Estimates for ideal, clean interfaces

* CoAl(110)/MoSi2(101) stack: ML-r²SCAN+rVV10 (remark: this method has passed no lab check, and failed one on pairs that react) interfacial work of separation 4.18 J m-2
* Fm-3m Pt(111) on R-3c AlF3(10-11): ML-r²SCAN+rVV10 (remark: this method failed a lab check: work of separation) interfacial work of separation 0.42 J m-2
* cubic BaMoO3(111) on top of face-centered cubic Pt(111): ML-r²SCAN+rVV10 interfacial work of separation 4.35 J m-2
* inverse perovskite Ti3AlN(110) on top of cubic MgAu(110): ML-r²SCAN+rVV10 interfacial work of separation 2.79 J m-2
* trigonal Sc2C(01-11) on top of orthorhombic TiGe2(111): ML-r²SCAN+rVV10 interfacial work of separation 2.44 J m-2
* Pm-3m TiIr3(100) on P-421c Pd4Se(110): ML-r²SCAN+rVV10 interfacial work of separation 4.57 J m-2
* P63/mmc PdTe(0001) on P63/mmc Ru(10-10): ML-r²SCAN+rVV10 interfacial work of separation 3.24 J m-2
* trigonal Ta2C(10-10) on top of hexagonal NbSi2(10-10): ML-r²SCAN+rVV10 interfacial work of separation 4.84 J m-2